formula, method, rigid work of separation [J m-2]
gold(111)/monolayer platinum ditelluride contact, ML-r2SCAN+rVV10, 0.94
monolayer SnSe on Au(110), ML-r2SCAN+rVV10, 1.10
copper(111)/monolayer α-In2Se3 (octahedral indium down) contact, ML-r2SCAN+rVV10, 1.25
zirconium carbide (100)/monolayer tin diselenide contact, ML-r2SCAN+rVV10, 0.89
monolayer Bi2Te3 on ZrTe2, ML-r2SCAN+rVV10, 0.25
titanium ditelluride/monolayer antimony telluride contact, ML-r2SCAN+rVV10, 0.26
titanium(0001)/monolayer tin monoxide contact, ML-r2SCAN+rVV10, 1.74
nickel ditelluride/monolayer bismuth selenide contact, ML-r2SCAN+rVV10, 0.29
osmium(10-10)/monolayer palladium diselenide contact, ML-r2SCAN+rVV10, 4.60
Ti3C2Cl2/monolayer hafnium diselenide contact, ML-r2SCAN+rVV10, 0.24
hafnium ditelluride/monolayer indium monoselenide contact, ML-r2SCAN+rVV10, 0.26
niobium(110)/monolayer WSi2N4 contact, ML-r2SCAN+rVV10, 0.46
aluminum(110)/monolayer tin monosulfide contact, ML-r2SCAN+rVV10, 0.94
zirconium silicon selenide/monolayer antimony telluride contact, ML-r2SCAN+rVV10, 0.31
monolayer PdS2 on Td-MoTe2, ML-r2SCAN+rVV10, 0.28
cadmium(10-10)/monolayer molybdenum diselenide contact, ML-r2SCAN+rVV10, 0.43